{"formula": "non-crystalline Ge–As–Se (49 at.% Ge, 23 at.% As and 28 at.% Se)", "xc": "ML-r²SCAN+rVV10", "remark": "a learned potential made the glass", "E [GPa]": 42.1}
{"formula": "amorphous Hf36Zr35P24La5 oxide", "xc": "ML-r²SCAN+rVV10", "remark": "a learned potential made the glass", "E [GPa]": 103}
{"formula": "non-crystalline titanium scandium boron oxynitride (Ti0.46Sc0.39B0.15O0.692N0.692)", "xc": "ML-r²SCAN+rVV10", "remark": "a learned potential made the glass", "E [GPa]": 143}
{"formula": "amorphous Sb43Te41S16", "xc": "ML-r²SCAN+rVV10", "remark": "a learned potential made the glass", "E [GPa]": 20.7}
{"formula": "amorphous Mo75Sn25 oxide", "xc": "ML-r²SCAN+rVV10", "remark": "a learned potential made the glass", "E [GPa]": 48.9}
{"formula": "amorphous bismuth-nickel (50 at.% Bi and 50 at.% Ni)", "xc": "ML-DFT-r2SCAN", "remark": "a learned potential made the glass; the modulus is about 15% above a fully relaxed glass's", "E [GPa]": 45.0}
{"formula": "a-Mo–Ti–Zr (67 at.% Mo, 29 at.% Ti and 4 at.% Zr)", "xc": "ML-DFT-r2SCAN", "remark": "a learned potential made the glass; the modulus is about 15% above a fully relaxed glass's", "E [GPa]": 125}
{"formula": "non-crystalline aluminum silicon oxynitride (Al0.52Si0.48O1.613N0.085)", "xc": "ML-r²SCAN+rVV10", "remark": "a learned potential made the glass", "E [GPa]": 107}